Throughout this document, values are a machine-learned model's estimates of what the named functional would produce, not calculations or measurements. Some random noise has been added.

For a pair made of a boron interstitial defect and substitutional tantalum on the silicon site in zircon-type HfSiO$_4$, the binding energy (neutral pair from neutral constituents, positive if bound) expected from ML-estimated DFT-HSE06 is 0.6 eV.
In the ML-estimated DFT-r2SCAN description of Zn at a site normally held by Ge placed at the LaGe-on-Ge(100) interface (remark: an idealized interface), the segregation energy (final minus initial energy as the dopant leaves the semiconductor interior for the best interface site) is -1.0 eV.
For the complex binding energy (neutral pair from neutral constituents, positive = bound) of a vacancy of As next to interstitial Zn in CuAu-I ordered InGaAs2 (P-4m2, an ordered alloy), ML-estimated DFT-HSE06 yields 2.25 eV.
The entry for the vacancy-sulfur pair (Va_O–S_O) in orthorhombic disilicon dinitride oxide (Cmc2₁) records the ML-estimated DFT-HSE06 binding energy of the complex (neutral defects, positive if bound) as 0.1 eV.
The ML-estimated DFT-HSE06 pairing energy (positive if bound) for neutral defects for As on Zn's site next to interstitial Mn in wurtzite ZnO (P63mc) is 3.03 eV.
With ML-estimated DFT-HSE06, the binding energy (neutral pair from neutral constituents, positive if bound) for a Sc interstitial defect next to an O interstitial in hexagonal La2O3 (P-3m1, trigonal) is 4.44 eV.
The ML-estimated DFT-r2SCAN result for the relaxed work of separation of the Pt(111)/tetragonal zirconia-type ZrO₂(001) interface after the addition of C at a dose of 3.9e14 cm^-2 (remark: not checked against measurements) is about 0.5 J m⁻².
